Estimated by a model fitted to DFT

## monoclinic ZrO2 (P21/c), nitrogen atom at an interstitial site beside a fluorine interstitial
surrogate HSE06 results
binding energy (positive if they attract) (F_i(-1) + N_i(+1) → F_i–N_i(0)): 0.94 eV

## wurtzite AlN, Sn at a site normally held by Al with substitutional S on the N site as its nearest neighbour
ML-predicted HSE06 results
binding energy of the complex formed via S_N(0) + Sn_Al(-1) → S_N–Sn_Al(-1): 1 eV

## zinc-blende GaAs (F-43m), substitutional Li on the Ga sublattice next to a Mg atom occupying a Ga site
ML-predicted HSE06 results
remark: shallow levels aren't counted
0/-1 level, VBM-referenced: 0.1 eV

## ZrSiO4, Ag(i) carrying total charge +2, zircon-type
estimated r2SCAN results
migration enthalpy: 0.27 eV

## bulk 2H-MoS2, As substituting for Mo paired with Cl at a S site
estimated HSE06 results
energy gain upon As_Mo(-1) + Cl_S(+1) → As_Mo–Cl_S(0): 0.94 eV

## diamond cubic Si (Fd-3m), first-neighbour pair formed by the K_i defect and the H interstitial
estimated HSE06 results
remark: shallow levels aren't counted
transition level for +2/0 relative to the VBM: 0.19 eV

## tetragonal SrTiO3 (I4/mcm), Cl on O's site next to Fe on Ti's site
ML-predicted HSE06 results
remark: shallow levels aren't counted
CBM-referenced depth of ε(0/-1): 0.41 eV

## Hf0.5Zr0.5O2 in hafnia's polar orthorhombic form, with Hf and Zr in alternate (001) planes, Hf atom occupying an O site next to Na in place of one Zr atom
ML-HSE06 results
defect-pair binding energy for Hf_O(+2) + Na_Zr(-3) → Hf_O–Na_Zr(-1): 2.18 eV

## wurtzite GaN, Al_Ga-Co_i complex
ML-predicted HSE06 results
association energy for Al_Ga(0) + Co_i(+3) → Al_Ga–Co_i(+3): -0.05 eV

## diamond, interstitial C atom next to Te at a site normally held by C
estimated HSE06 results
reaction energy gain for Te_C(+1) + C_i(0) → Te_C–C_i(+1): 3.62 eV

## monoclinic HfO2 (P21/c), nearest-neighbour pair of a single N atom replacing O and a single P atom replacing Hf
ML-estimated HSE06 results
complex binding energy for total charge +5: 1.05 eV

## wurtzite ZnO (P63mc), complex of gallium on the oxygen site and sodium in place of one zinc atom
surrogate HSE06 results
charge-neutral pair binding energy: 3.33 eV

## bixbyite Y2O3, nearest-neighbour configuration of the P_Y substitutional defect and Y at a site normally held by O
estimated HSE06 results
remark: shallow levels aren't counted
E(+5/+3) − E_VBM: 2.65 eV

## YOF (R-3m), vacancy-assisted Zr on Y sites (with V_Y) in charge state -2, rhombohedral
ML-r2SCAN results
migration energy: 3.33 eV

## Ge-I, complex of substitutional Te on the Ge sublattice and interstitial Co
ML-estimated HSE06 results
remark: shallow levels aren't counted
location of ε(+2/+1) above the valence band edge: 0.49 eV

## hexagonal La2O3, 1NN complex of Zr on the La sublattice with Na at a site normally held by La
surrogate HSE06 results
binding energy (positive if they attract) (Fermi level at mid-gap): 0.48 eV